Estimates, from a fitted model

For each compound: ML-estimated elastic constant C33 [gigapascals]; ML-estimated thermal conductivity [W/(m K)]; ML-estimated bulk modulus [gigapascals]
GdAs2 | 140 2.29 75
CePt2 | 240 9.7 159
Rb3LiCr2O8 | 50 1.43 27.5
Na2B2TeP2S8 | 29 1.47 20.0
MnSn3F8 | 52 1.09 28.3
ErGaNi | 130 13.8 99
Mg0.029Hf0.029In0.3768Ga0.5652N | 280 17.8 159
Mg0.99Mn0.01O2H2 | 49 15.7 40.8